At the ML-r²SCAN, from the Fermi surface level, Cd₂B₉N₉ (P-1, No. 2) shows a mean plasma frequency of 3.01 eV.

At the ML-r2SCAN level, the (10-1) surface of Ca4RuN4 (P21/c) (from the bulk band edges) shows an ionization energy of 2.79 eV.

According to ML-r2SCAN, the (001) surface of Nb6C (P21/m) has a surface energy of 2.46 J/m2.

At the ML-r²SCAN+rVV10 level, Sc₆Si₂GeTe₃ (P6₃/mmc, No. 194) shows a mean linear thermal expansion at 300 K of 11.1 ppm/K.